Neural-network predictions for possibly hypothetical materials (not first-principles results):

| Formula | Symmetry | Case | Method | Formation enthalpy [eV] |
|---|---|---|---|---|
| Sr14Dy7SbP8O46 | No. 4 | neutral V_O, at the O-rich extreme | ML-DFT-r2SCAN | 3.70 |
| La4AuGaO | No. 63 | neutral V_O, at the O-rich extreme | ML-DFT-r2SCAN | 6.40 |
| Ag3Au8In | No. 10 | neutral V_Au, at the Au-rich extreme | ML-DFT-r2SCAN | 0.36 |
| Na4LiF5 | No. 87 | neutral V_F, at the F-rich extreme | ML-r²SCAN+rVV10 | 6.89 |
| CoNi3Al4 | P4/mmm | neutral Co vacancy, Co-rich | ML-DFT-r2SCAN | 0.98 |
| CdY2Se4 | No. 227 | neutral V_Se, at the Se-rich extreme | ML-r²SCAN+rVV10 | 3.47 |
| Ba2Au5Zn3 | Ibam | neutral Au vacancy, Au-rich | ML-DFT-r2SCAN | 0.85 |
| SnBiS3 | No. 160 | neutral V_Sn, at the Sn-rich extreme | ML-r²SCAN+rVV10 | 0.94 |
| Cu6TeSe2 | No. 15 | neutral V_Se, at the Se-rich extreme | ML-DFT-r2SCAN | 2.09 |
| Lu2Mn3O6 | P-1 | neutral O vacancy, O-rich | ML-DFT-r2SCAN | 5.47 |
| Ti3Au4N2 | No. 164 | neutral V_N, at the N-rich extreme | ML-DFT-r2SCAN | 3.49 |
| SmScCu | No. 69 | neutral V_Cu, at the Cu-rich extreme | ML-DFT-r2SCAN | 0.95 |
| Nb4Mo3Ru | No. 47 | neutral V_Mo, at the Mo-rich extreme | ML-DFT-r2SCAN | 3.13 |
| perovskite-type EuRh3B | - | neutral V_Rh, at the Rh-rich extreme | ML-DFT-r2SCAN | 1.34 |
| Rh4GeO8 | C2/m | neutral O vacancy, O-rich | ML-DFT-r2SCAN | 2.91 |
| BiScTe3 | No. 160 | neutral V_Te, at the Te-rich extreme | ML-r²SCAN+rVV10 | 1.93 |
| La6MoO12 | R-3 | neutral La vacancy, La-rich | ML-DFT-r2SCAN | 12.06 |
| TlCuCdSiS4 | No. 12 | neutral V_Cu, at the Cu-rich extreme | ML-DFT-r2SCAN | 0.71 |
| Ce2Zr4Ti3Pb3S8O16 | No. 15 | neutral V_Zr, at the Zr-rich extreme | ML-DFT-r2SCAN | 10.58 |
| Ca3La3Ni4 | No. 38 | neutral V_Ni, at the Ni-rich extreme | ML-DFT-r2SCAN | 0.33 |
| Y4Nb2O11 | R-3m | neutral Nb vacancy, Nb-rich | ML-DFT-r2SCAN | 14.48 |
| La3AuC | No. 12 | neutral V_La, at the La-rich extreme | ML-DFT-r2SCAN | 2.04 |
| TaPt3 | I4/mmm | neutral Pt vacancy, Pt-rich | ML-DFT (LDA) | 1.87 |
| Ca5MnN5 | No. 57 | neutral V_Ca, at the Ca-rich extreme | ML-DFT-r2SCAN | 3.98 |